Machine-learning estimates, not calculations

wurtzite BeO, Ni_Be substitutional defect immediately neighbouring the Cu_i defect | ML-HSE06 | binding energy (positive if they attract) (Ni_Be(-2) + Cu_i(+1) → Ni_Be–Cu_i(-1)): 2.76 eV
θ-Al2O3, F-on-O substitution and an extra Cr atom between lattice sites on neighbouring sites | estimated HSE06 | binding energy (positive if they attract) (F_O(+1) + Cr_i(+2) → F_O–Cr_i(+3)): -1.05 eV
monoclinic HfO2 (space group P21/c), Cu at a site normally held by Hf next to one Ti atom in place of a host Hf atom | surrogate HSE06 | binding energy evaluated at the host's own trapped hole's level: 0.09 eV
diamond cubic Si (space group Fd-3m), Ni_Si-F_i pair | ML-estimated HSE06 | charge-conserving binding energy for Ni_Si(0) + F_i(+1) → Ni_Si–F_i(+1): 0.93 eV